Pd₃V (space group No. 166) by ML-r²SCAN => plasma frequency 3.9 eV
Mn₂PdPt (space group No. 139) by ML-r²SCAN => plasma frequency 2.9 eV
Sr5Y21Cu4Ni15Sn21Rh7 (space group P-62m) by ML-r²SCAN => plasma frequency 2.3 eV
Ni₂PdSb (space group No. 123) by ML-r²SCAN => plasma frequency 4.6 eV
AsNi₉V₂ (space group No. 123) by ML-r²SCAN => plasma frequency 2.4 eV
Mg6AuAl3 (space group P63mc) by ML-r²SCAN => plasma frequency 4.3 eV
Ge₂Pt₇Zn (space group No. 139) by ML-r²SCAN => plasma frequency 4.2 eV
CeGa₁₁Mn₆ (space group No. 194) by ML-r²SCAN => plasma frequency 2.4 eV
Cr₁₇Ru₃ (space group No. 204) by ML-r²SCAN => plasma frequency 1.7 eV
In₃Po₅Si₄ (space group No. 146) by ML-r²SCAN => plasma frequency 2.0 eV
BaCuNiSr (space group No. 160) by ML-r2SCAN+rVV10 => plasma frequency 3.1 eV
Mo₂PtRh₂ (space group No. 15) by ML-r²SCAN => plasma frequency 3.8 eV
TcMn4Os5 (space group Amm2) by ML-r²SCAN => plasma frequency 3.5 eV
CaGa8 (space group I4/mmm) by ML-r2SCAN, from the Fermi surface => mean plasma frequency 7.0 eV
Ac₂As₅Nb₄Ni₄Zn (space group No. 160) by ML-r²SCAN => plasma frequency 1.7 eV
Ba3Ni3SbP5 (space group P21/m) by ML-r²SCAN => plasma frequency 2.9 eV